| formula | symmetry | method | remark | estimated band gap [eV] |
|---|---|---|---|---|
| NaSiVO5 | C2/c | ML-r2SCAN meta-GGA | - | 2.03 |
| C4H6N4O8 | P-1 | ML-r2SCAN+rVV10 | - | 3.29 |
| In2EuSn3 | Cmmm | ML-r2SCAN meta-GGA | - | 0.00 |
| SrNbCo2N2 | Cmmm | ML-r2SCAN meta-GGA | - | 0.00 |
| FrPuF5 | P-1 | ML-r2SCAN+U | - | 2.18 |
| CuMnBr5 | C2/c | ML-r2SCAN+U+rVV10 | - | 0.00 |
| Fe7CoB16 | Pmma | ML-r2SCAN meta-GGA | - | 0.00 |
| TbN2O4·2H2O | C2/c | ML-r2SCAN+rVV10 | 4f levels left out | 3.34 |
| LaZnO2 | P4/nmm | ML-r2SCAN meta-GGA | - | 0.00 |
| FrCrGeTe3 | C2 | ML-r2SCAN+rVV10 | - | 0.75 |
| K2PdBr4Cl2 | Pca21 | ML-r2SCAN+rVV10 | - | 0.85 |
| Rb6MnGa3O8(OH)4F2 | P1 | ML-r2SCAN meta-GGA | - | 0.75 |